## tetragonal ZnNi3O4 (P4/mmm, No. 123)
ML-PBEsol results
optical dielectric constant: 6.67

## monoclinic CsCuO2F4 (C2/m, No. 12)
ML-HSE06 results
optical dielectric constant: 2.51

## double perovskite LiLa2TaO6
ML-HSE06 results
optical dielectric constant: 4.14

## triclinic C13H7Cl3O3 (P-1, No. 2)
ML-r²SCAN results
high-frequency dielectric constant ε∞ (r2SCAN): 3.06

## tetragonal MgBeS2 (P4_12_12, No. 92)
ML-r²SCAN results
high-frequency dielectric constant ε∞ (r2SCAN): 4.21

## orthorhombic BaRa3HfTh3B8O24 (Imm2, No. 44)
ML-HSE06 results
optical dielectric constant: 3.25

## monoclinic Sm2CoMnO6 (P2_1/c, No. 14)
ML-HSE06 results
optical dielectric constant: 5.56

## IrS2O8 (P-1)
ML-HSE06 results
optical dielectric constant: 3.46